Estimates for ideal, clean interfaces

Crystal & Method & Remark & Work of separation [J/m²] \\
\hline
orthorhombic GeSe (100) deposited on tetragonal InPS4 (100) & ML-estimated r²SCAN+rVV10 & - & 0.23 \\
cubic LaMg2 (110) deposited on cubic Cs2TeCl6 (110) & ML-estimated r²SCAN+rVV10 & this method failed a lab check: work of separation & 1.47 \\